Estimates for ideal, clean interfaces

Crystal & Theory & Remark & Result \\
\hline
Sc5Ge3(0001) [P63/mcm] grown on GaP(111)A [F-43m] & ML-estimated r²SCAN+rVV10 & this method failed a lab check: work of separation & interface separation energy 2.5 J m-2 \\
AuSn(10-10) [P63/mmc] grown on BaCu2Se2(100) [Pnma] & ML-estimated r²SCAN+rVV10 & this method failed a lab check: work of separation & interface separation energy 1.28 J m-2 \\
Pm-3n V3Sn(100) on P63/mmc Os(0001) & ML-estimated r²SCAN+rVV10 & - & interface separation energy 4.67 J m-2 \\
NbSb2(001) [C2/m] grown on Sc4C3(110) [I-43d] & ML-estimated r²SCAN+rVV10 & this method failed a lab check: work of separation & interface separation energy 2.49 J m-2 \\
interface between Ca(111) and SrO(001) (rock salt type) & ML-estimated r²SCAN+rVV10 & this method failed a lab check: a work of adhesion's change between two substrates & work of interfacial separation per unit area 0.78 J m-2 \\
CoGa(110) [Pm-3m] grown on Y2S3(10-1) [P21/m] & ML-estimated r²SCAN+rVV10 & this method failed a lab check: work of separation & interface separation energy 0.89 J m-2 \\
Al3Sc(111) on Al-ended AlB2(0001) (aluminium diboride structure) & ML-estimated r²SCAN+rVV10 & this method has passed no lab check, and failed one on pairs that react & work of interfacial separation per unit area 2.24 J m-2 \\
interface between Bi(0001) and CaWO4(112) (scheelite type) & ML-estimated r²SCAN+rVV10 & this method failed a lab check: a work of adhesion's change between two substrates & work of interfacial separation per unit area 0.36 J m-2 \\
Si3Ge(110) [P-4m2] [diamond structure (100)] grown on SrWO4(001) [I41/a] & ML-estimated r²SCAN+rVV10 & - & interface separation energy 1.36 J m-2 \\
GdTaO4(010) [P2/c] grown on Ag2BaSnSe4(001) [I222] & ML-estimated r²SCAN+rVV10 & - & interface separation energy 0.59 J m-2 \\
AcH2(110) [Fm-3m] grown on Cu2O(111) [Pn-3m] & ML-estimated r²SCAN+rVV10 & this method failed a lab check: work of separation & interface separation energy 1.9 J m-2 \\
Ag(111) [Fm-3m] grown on WSi2(001) [I4/mmm] & ML-estimated r²SCAN+rVV10 & - & interface separation energy 2.18 J m-2 \\
NbSe2(0001) [P63/mmc] grown on CaAgAs(0001) [P-62m] & ML-estimated r²SCAN+rVV10 & this method failed a lab check: work of separation & interface separation energy 0.92 J m-2 \\
Pnma Ir2Si(010) on Pm-3m PdCu3(110) & ML-estimated r²SCAN+rVV10 & - & interface separation energy 3.63 J m-2 \\
interface between Ce(001) and B-terminated W2B(001) (CuAl2 type) & ML-estimated r²SCAN+rVV10 & this method has passed no lab check, and failed one on pairs that react & work of interfacial separation per unit area 3.69 J m-2 \\
TaO2(100) [P42/mnm] grown on MgCN2(01-12) [R-3m] & ML-estimated r²SCAN+rVV10 & this method failed a lab check: work of separation & interface separation energy 1.09 J m-2 \\
Cmc21 Si2N2O(100) on P63mc AlN(11-20) & ML-estimated r²SCAN+rVV10 & - & interface separation energy 2.74 J m-2 \\
R-3m TlBiS2(01-12) on Pnnm FeP2(101) & ML-estimated r²SCAN+rVV10 & - & interface separation energy 1.18 J m-2 \\
Fm-3m Co2MnSi(111) on P-421m BaTe3(100) & ML-estimated r²SCAN+rVV10 & this method failed a lab check: work of separation & interface separation energy 2.31 J m-2 \\
LaRu2(110) [Fd-3m] grown on Ge(110) [Fd-3m] & ML-estimated r²SCAN+rVV10 & this method failed a lab check: work of separation & interface separation energy 3.02 J m-2 \\
Pa(110) [I4/mmm] grown on ZrO2(001) [P42/nmc] & ML-estimated r²SCAN+rVV10 & this method failed a lab check: work of separation & interface separation energy 2.36 J m-2 \\
YPO4(110) [I41/amd] grown on Cu3AsS4(110) [Pmn21] & ML-estimated r²SCAN+rVV10 & - & interface separation energy 0.52 J m-2 \\
interface between La(001) and WSi2(001) (molybdenum disilicide type) & ML-estimated r²SCAN+rVV10 & this method has passed no lab check, and failed one on pairs that react & work of interfacial separation per unit area 3.28 J m-2 \\
SrNbO3(101) [Pnma] grown on MgO(100) [Fm-3m] & ML-estimated r²SCAN+rVV10 & this method failed a lab check: work of separation & interface separation energy 2.07 J m-2 \\
ZrN(100) [Fm-3m] grown on ScPtSb(100) [F-43m] & ML-estimated r²SCAN+rVV10 & this method failed a lab check: work of separation & interface separation energy 1.88 J m-2 \\
NbRh3(111) [Pm-3m] grown on ErMg(111) [Pm-3m] & ML-estimated r²SCAN+rVV10 & - & interface separation energy 3.79 J m-2 \\
R-3m Pt3Te4(0001) on P6/mmm YGa2(11-20) & ML-estimated r²SCAN+rVV10 & - & interface separation energy 1.31 J m-2 \\
Pm-3m TbZn(110) on P-1 HfZrO4(001) [baddeleyite (001)] & ML-estimated r²SCAN+rVV10 & this method failed a lab check: work of separation & interface separation energy 2.08 J m-2 \\
Cr3C(001) [Pnma] grown on NiGe(011) [Pnma] & ML-estimated r²SCAN+rVV10 & - & interface separation energy 4.39 J m-2 \\
Bi2Ru2O7(111) [Fd-3m] grown on SrF2(111) [Fm-3m] & ML-estimated r²SCAN+rVV10 & this method failed a lab check: work of separation & interface separation energy 0.63 J m-2 \\
Mg(0001) [P63/mmc] grown on NbB(010) [Cmcm] & ML-estimated r²SCAN+rVV10 & - & interface separation energy 2.75 J m-2 \\
YSe(100) [Fm-3m] grown on AlInP2(001) [P-4m2] [zincblende (100)] & ML-estimated r²SCAN+rVV10 & this method failed a lab check: work of separation & interface separation energy 1.12 J m-2 \\